Surrogate-model predictions

| compound | theory | remark | ideal work of separation [J m⁻²] |
|---|---|---|---|
| Fm-3m Pd(110) on Fdd2 Y3Ge5(011) | ML-r2SCAN+rVV10 | - | 3.95 |
| orthorhombic PbO (100) with a hexagonal Ta2AlC (0001) overlayer | ML-r2SCAN+rVV10 | this method failed a lab check: work of separation | 1.28 |
| tetragonal ZnGeP2 (100) with a tetragonal Cr5B3 (101) overlayer | ML-r2SCAN+rVV10 | this method failed a lab check: work of separation | 3.11 |
| monoclinic Al2O3 (100) with a tetragonal Ca4As2O (001) overlayer | ML-r2SCAN+rVV10 | - | 0.47 |